Machine-learning estimates, not calculations

According to surrogate r2SCAN+rVV10, YGe3(001) on NbAs(103) has an interfacial work of separation of 1.67 J/m2.
At the surrogate r2SCAN+rVV10 level, NdHg(100) on InTe(100) shows an interfacial work of separation of 1.73 J/m2.
According to surrogate r2SCAN+rVV10, Fd-3m Ge(110) on I41/amd Mg2NF(101) has an interfacial work of separation of 1.06 J/m2.
According to surrogate r2SCAN+rVV10, Pd2B(010) on Mo2C(111) has an interfacial work of separation of 3.57 J/m2.
According to surrogate r2SCAN+rVV10, Mo2N(101) on TiPtSn(100) (remark: this method failed a lab check: work of separation) has an interfacial work of separation of 3.83 J/m2.
According to surrogate r2SCAN+rVV10, Pm-3m NbRh3(111) on I-42d CuBSe2(103) (remark: this method failed a lab check: work of separation) has an interfacial work of separation of 1.88 J/m2.
At the surrogate r2SCAN+rVV10 level, AuZn(110) on YFeO3(100) (remark: this method failed a lab check: work of separation) shows an interfacial work of separation of 1.44 J/m2.
At the surrogate r2SCAN+rVV10 level, Pnma Sb2S3(101) on P4/nmm BiOCl(001) shows an interfacial work of separation of 0.18 J/m2.
At the surrogate r2SCAN+rVV10 level, AuSn(0001) on PdHg(101) shows an interfacial work of separation of 1.83 J/m2.
According to surrogate r2SCAN+rVV10, HfSe3(001) on AlGaN2(100) [wurtzite (11-20)] has an interfacial work of separation of 0.37 J/m2.
At the surrogate r2SCAN+rVV10 level, NiAl(110) on B-ended Ta2B(001) (CuAl2 structure) (remark: this method has passed no lab check, and failed one on pairs that react) shows an interfacial work of separation of 3.59 J/m2.
At the surrogate r2SCAN+rVV10 level, Ni2Ge(001) on AlB2(0001) shows an interfacial work of separation of 4.09 J/m2.
According to surrogate r2SCAN+rVV10, Co2MnGa(110) on ZrTe2(0001) has an interfacial work of separation of 1.07 J/m2.
At the surrogate r2SCAN+rVV10 level, Pd4Se(100) on CaCN2(11-20) (remark: this method failed a lab check: work of separation) shows an interfacial work of separation of 1.05 J/m2.
According to surrogate r2SCAN+rVV10, BaSiF6(11-20) on CsS(101) has an interfacial work of separation of 0.27 J/m2.
According to surrogate r2SCAN+rVV10, P42/mnm TaO2(100) on Immm Nb3B4(001) has an interfacial work of separation of 2.41 J/m2.